{"formula": "tetragonal AgScTe2", "sg": "P-4m2, tetragonal", "xc": "ML-r2SCAN+rVV10 and HSE06", "birefringence": 0.075}
{"formula": "B2GeO5", "sg": "C2/c", "xc": "ML-hybrid DFT (HSE06)", "estimated band gap with spin-orbit coupling [eV]": 6.32}
{"formula": "cubic AuCl", "sg": "F-43m, cubic", "xc": "ML-DFT (r2SCAN)", "largest harvesting figure [GPa]": 2.60}
{"formula": "tetragonal Mn2CrF6", "sg": "P4_2/mnm, tetragonal", "xc": "ML-r2SCAN+U", "mean field temperature [K]": 42}
{"formula": "tetragonal SnGeSeO6", "sg": "P4_2nm, tetragonal", "xc": "ML-r2SCAN and HSE06", "ionic permittivity": 15.6}
{"formula": "WMoAlB2", "sg": "Cmcm", "xc": "ML-DFT (r2SCAN)", "unscreened plasma energy of free electrons [eV]": 4.18}
{"formula": "rhombohedral NaAl11O17", "sg": "R3m, rhombohedral", "xc": "ML-DFT (r2SCAN)", "mean longitudinal polar phonon [meV]": 81.4}
{"formula": "Fr3Cd2Cl7", "sg": "I4/mmm", "xc": "ML-r2SCAN with spin–orbit coupling", "r2SCAN gap with the coupling [eV]": 3.15}
{"formula": "orthorhombic AlRhAu", "sg": "Pnma, orthorhombic", "xc": "ML-DFT (r2SCAN)", "interband ε2 (1.5 eV)": 24.4}
{"formula": "AlCd3In3Ni", "sg": "R-3m", "xc": "ML-DFT (r2SCAN)", "mean interband ε2 from 800 to 2500 nm": 60.6}
{"formula": "monoclinic Sr6Zn5NiPd8Rh", "sg": "Cm, monoclinic", "xc": "ML-DFT (r2SCAN)", "highest plasma frequency [eV]": 3.53}
{"formula": "orthorhombic CaPd5B2", "sg": "Immm, orthorhombic", "xc": "ML-DFT (r2SCAN)", "cohesive energy with spin-orbit coupling [eV/atom]": 4.81}
{"formula": "tetragonal Ni9PtGe2", "sg": "P4/mmm, tetragonal", "xc": "ML-DFT (r2SCAN)", "width of hyperbolic range [eV]": 0.000}
{"formula": "MgGa3Si3S9O", "sg": "Pnma", "case": "at 300 K", "xc": "ML-DFT (r2SCAN)", "four phonon percent of heat carrying phonons scattering": 9.6}
{"formula": "triclinic C16H16CuSn2O10", "sg": "P-1, triclinic", "xc": "ML-r2SCAN+rVV10", "distance to the next conduction band of its spin [eV]": 0.52}
{"formula": "monoclinic Yb2AgGe6", "sg": "C2/m, monoclinic", "xc": "ML-DFT (r2SCAN)", "states at Fermi level with spin-orbit coupling [per eV per atom]": 1.06}